According to ML-r2SCAN+rVV10, Cl5 Ga1 Tl1 (space group P-1) has a shear modulus of elasticity of 5.2 GPa.